Estimates from a network trained on simulations for materials that may not exist.

## magnesium metastannate (R3c)
ML-HSE06 hybrid DFT results
electronic permittivity: 3.61

## YAl$_4$Ni$_5$ (P4/mmm)
ML-r2SCAN meta-GGA results
shear modulus: 68 GPa

## NiSb2Ge14S31 (P1), (001) surface
ML-RPBE results
adsorption energy of S by RPBE: 0.65 eV

## magnesium phosphate (Cmce)
ML-r2SCAN meta-GGA results
bulk modulus: 122 GPa

## MgHgO2 (Cm), (112) surface, from the bulk band edges
ML-r2SCAN meta-GGA results
ionization energy: 5.89 eV

## Cs$_4$AuBr$_3$ (P4/mmm)
ML-r2SCAN+rVV10 results
formation energy: -1.59 eV/atom

## La(SeO$_3$)F (P-1)
ML-r2SCAN meta-GGA results
hole mass: 3.20 m_e

## CuH$_{10}$C$_{12}$N$_6$ (Cm)
ML-HSE06 hybrid DFT results
estimated band gap: 3.74 eV